Machine-learning estimates, not calculations

Q: What does ML-estimated r2SCAN+rVV10 give for Ca(100) [Fm-3m] deposited on SrHg(111) [Pm-3m]?
A: The work of separation is 1.24 J/m².

Q: What does ML-estimated r2SCAN+rVV10 give for CaZn<sub>2</sub>P<sub>2</sub>(0001) [P-3m1] deposited on RuP<sub>2</sub>(010) [Pnnm]?
A: The work of separation is 1.01 J/m².

Q: What does ML-estimated r2SCAN+rVV10 give for Pm-3m TbZn(110) on P63/mcm Zr5Al3C(10-10)?
A: The work of separation is 2.42 J/m².

Q: What does ML-estimated r2SCAN+rVV10 give for CoSn<sub>2</sub>(100) [I4/mcm] deposited on NbB<sub>2</sub>(0001) [P6/mmm]?
A: The work of separation is 3.07 J/m².

Task: estimate the ML-estimated r2SCAN+rVV10 result for Cr<sub>3</sub>C(011) [Pnma] deposited on Nb<sub>2</sub>AlC(0001) [P6<sub>3</sub>/mmc].
Answer: work of separation 5.25 J/m²

Q: What does ML-estimated r2SCAN+rVV10 give for BP(100) [F-43m] deposited on CdSe(100) [F-43m]?
A: The work of separation is 2.04 J/m².

Q: What does ML-estimated r2SCAN+rVV10 give for TaN(11-20) [P-62m] deposited on Pt<sub>2</sub>B(0001) [P6<sub>3</sub>/mmc]?
A: The work of separation is 2.15 J/m².

Task: estimate the ML-estimated r2SCAN+rVV10 result for NbIr<sub>3</sub>(100) [Pm-3m] deposited on Pd<sub>3</sub>Te<sub>2</sub>(010) [Cmcm].
Answer: work of separation 3.65 J/m²